Task: estimate the ML-DFT-r2SCAN result for crystalline TaIrN2 on an a-ZrO2 substrate, with 2 O/nm² at the interface (remark: a learned potential made the glass).
Answer: unrelaxed work of separation 3.18 J/m²

Task: estimate the ML-DFT-HSE06 result for Sc3GaZr3O12 (R3).
Answer: estimated band gap 5.74 eV

Q: What does ML-r2SCAN+rVV10 give for a-Te0.59Si0.25S0.11Ge0.05 (remark: a learned potential made the glass)?
A: The formation energy is -0.07 eV/atom.

Task: estimate the ML-r2SCAN+rVV10 result for the neutral In vacancy in Sc3In2Se6 (C2/m) (In-rich conditions).
Answer: formation energy 0.32 eV

Task: estimate the ML-r2SCAN+rVV10 with HSE06 band edges result for Ga (010) deposited on AlF3 (11−20).
Answer: electron barrier 2.17 eV

Q: What does ML-r2SCAN with HSE06 band edges give for c-BN (110) with a Pt2Sn3 overlayer (remark: this method failed a lab check)?
A: The electron barrier is 2.31 eV.

Task: estimate the ML-DFT-HSE06 result for antisite Zn on the Os sublattice in CrOsZnMnTe4 (I-4) (remark: further charges may be stable).
Answer: transition level above valence band (+1/0) 0.30 eV

Task: estimate the ML-DFT-HSE06 result for La3ScGeO8 (Amm2) (remark: without LO-TO splitting).
Answer: highest zone-center phonon frequency 781 cm-1

Task: estimate the ML-r2SCAN+rVV10 result for C2/m As2Te3(201) on Fm-3m Co(111) (remark: this method failed a lab check).
Answer: work of separation 1.74 J/m²

Q: What does ML-r2SCAN with HSE06's shift give for a-Al0.56Si0.27Hf0.17O1.72 (remark: a learned potential made the glass; this method failed a lab check)?
A: The estimated Tauc gap is 6.10 eV.

Q: What does ML-r2SCAN+rVV10 give for RuB2 (110)/DyH2 (111) (remark: this method failed a lab check)?
A: The work of separation is 2.66 J/m².

Task: estimate the ML-r2SCAN with HSE06 band edges result for N replacing S in Y4Si2O7S3 (I4_1/amd) (remark: further charges may be stable).
Answer: transition level above valence band (0/-1) 0.89 eV

Task: estimate the ML-r2SCAN and HSE06 result for NH4AlGeO4 (P-1).
Answer: electronic permittivity 2.62

Q: What does ML-DFT-r2SCAN give for La6Ta3Al12Zn8Cd (Immm)?
A: The plasma frequency is 2.20 eV.

Q: What does ML-DFT-r2SCAN give for a dilute Y solute in Nb?
A: The heat of solution from its element is 1.49 eV.

Q: What does ML-DFT-HSE06 give for Ba3YInO6 (R-3c)?
A: The electronic permittivity is 3.84.